These calculated values have been blurred a little, so none is exact

compound	space group	system	method	remark	result
4H-carborundum	-	complex formed by B at the Si position and Al at the Si position	approximate HSE06	-	pair binding energy for (Al_Si-B_Si)′′ from Al_Si′ + B_Si′ (> 0 is attractive) -0.61 eV
baddeleyite (zirconium oxide)	-	complex formed by an O vacancy defect and Sc at the Zr position	approximate HSE06	-	pair binding energy for (Sc_Zr-v_O)^•• from Sc_Zr^× + v_O^•• (> 0 is attractive) 0.65 eV
wurtzite gallium mononitride	P63mc	complex formed by Ca at the Ga position and C at the Ga position	approximate HSE06	-	pair binding energy for (C_Ga-Ca_Ga)^× from C_Ga^• + Ca_Ga′ (> 0 is attractive) 1.58 eV
m-hafnium dioxide	-	complex formed by Ca at the Hf position and Ca at the Hf position	approximate HSE06	the host may rearrange around Ca_Hf–Ca_Hf(0); the host may rearrange around Ca_Hf(0)	pair binding energy for (Ca_Hf-Ca_Hf)^× from Ca_Hf^× + Ca_Hf^× (> 0 is attractive) 0.05 eV